Neural-network predictions for materials that may not exist.

- cubic ZnS(110) on top of cubic PdSe(100), fit 2: ML-r2SCAN+rVV10 with HSE06 band edges valence band offset of ZnS with respect to PdSe -0.84 eV